Estimates for ideal, clean interfaces

{"formula": "F-43m AlAs(100) on P-3m1 BaMg2Sb2(0001)", "xc": "ML-estimated r2SCAN+rVV10", "ideal work of separation (W_sep) [J m-2]": 1.09}
{"formula": "Im-3m W(110) on P21/c LaTaO4(100)", "xc": "ML-estimated r2SCAN+rVV10", "remark": "this method failed a lab check: work of separation", "ideal work of separation (W_sep) [J m-2]": 1.35}
{"formula": "Ta2N(0001)/Ta2Si(112) junction", "xc": "ML-estimated r2SCAN+rVV10", "ideal work of separation (W_sep) [J m-2]": 5.34}
{"formula": "Cmcm YGe(001) on Pnma CaTiO3(010)", "xc": "ML-estimated r2SCAN+rVV10", "remark": "this method failed a lab check: work of separation", "ideal work of separation (W_sep) [J m-2]": 1.75}
{"formula": "CaZn2P2(0001)/ZnSe(111)A junction", "xc": "ML-estimated r2SCAN+rVV10", "ideal work of separation (W_sep) [J m-2]": 0.86}
{"formula": "SiO2(001) (I-42d)/rhombohedral InSe(0001) junction", "xc": "ML-estimated r2SCAN+rVV10", "ideal work of separation (W_sep) [J m-2]": 0.62}
{"formula": "Cd(10-10)/TiSi(110) junction", "xc": "ML-estimated r2SCAN+rVV10", "ideal work of separation (W_sep) [J m-2]": 1.69}
{"formula": "TiC(100)/Ti3InN(100) junction", "xc": "ML-estimated r2SCAN+rVV10", "ideal work of separation (W_sep) [J m-2]": 4.59}
{"formula": "P63/mcm Hf5Al3N(10-10) on P21/m Nb2Se3(10-1)", "xc": "ML-estimated r2SCAN+rVV10", "ideal work of separation (W_sep) [J m-2]": 1.45}
{"formula": "WSi2(001)/NaYS2(10-11) junction", "xc": "ML-estimated r2SCAN+rVV10", "remark": "this method failed a lab check: work of separation", "ideal work of separation (W_sep) [J m-2]": 0.92}
{"formula": "Pb(001)/BeO(11−20) stack", "xc": "ML-estimated r2SCAN+rVV10", "remark": "this method failed a lab check: a work of adhesion's change between two substrates", "separation work [J m-2]": 0.35}
{"formula": "SrPd5(0001)/Sr2TiO4(001) junction", "xc": "ML-estimated r2SCAN+rVV10", "remark": "this method failed a lab check: work of separation", "ideal work of separation (W_sep) [J m-2]": 1.22}
{"formula": "TiRe(111)/MoB(001) junction", "xc": "ML-estimated r2SCAN+rVV10", "ideal work of separation (W_sep) [J m-2]": 5}
{"formula": "Cs(110)/ZrTe(11-20) junction", "xc": "ML-estimated r2SCAN+rVV10", "ideal work of separation (W_sep) [J m-2]": 0.55}
{"formula": "Cr3Si(110)/Cu2SnS3(010) junction", "xc": "ML-estimated r2SCAN+rVV10", "remark": "this method failed a lab check: work of separation", "ideal work of separation (W_sep) [J m-2]": 3.66}
{"formula": "ScPdSb(110)/TlCl(110) junction", "xc": "ML-estimated r2SCAN+rVV10", "ideal work of separation (W_sep) [J m-2]": 1.12}